Rough figures, taken from calculations and perturbed at random

Q: What does approximate HSE06 give for B on C's site next to Mg on C's site in diamond?
A: The E(0/-1) − E_VBM is 2.07 eV.

Q: What does approximate HSE06 give for Y on Ca's site next to a vacancy of F in CaF2 [Fm-3m]?
A: The +1/0 level relative to the VBM is 7.7 eV.

Task: estimate the approximate HSE06 result for substitutional aluminum on the hafnium sublattice paired with a N_O substitution in polar orthorhombic HfO2 [Pca21] (remark: Al_Hf–N_O(+4) has rearranged away from the named sites).
Answer: transition level above valence band (+4/+3) 1.17 eV

Q: What does approximate HSE06 give for S on Si's site next to a vacancy of Si in silicon (remark: at or just beyond a band edge in HSE06)?
A: The transition level for +2/+1 relative to the VBM is 0.58 eV.

Q: What does approximate HSE06 give for Si substituting for Ga next to Fe substituting for Ga in alpha-GaN?
A: The energy of the +1/0 transition above the valence band top is 1.81 eV.

Q: What does approximate HSE06 give for Sc on Hf's site next to Ti on Hf's site in Hf0.5Zr0.5O2 in hafnia's polar orthorhombic form, with Hf and Zr in alternate (001) planes?
A: The thermodynamic charge transition level (0/-1) from the valence band is 0.26 eV.

Task: estimate the approximate HSE06 result for a complex of P replacing a Si atom and P in place of one Si atom in zircon-type HfSiO4.
Answer: ε(0/-2) − E_V 5.81 eV

Q: What does approximate HSE06 give for substitutional C on the La sublattice in hexagonal La2O3 (remark: C_La can rearrange into a lower defect; the host may rearrange around C_La(+3))?
A: The +4/+3 ionization level above the VBM is 0.28 eV.

Task: estimate the approximate HSE06 result for the N_O-Si_Al pair in rhombohedral LaAlO3.
Answer: transition level above valence band (+4/+1) 1.04 eV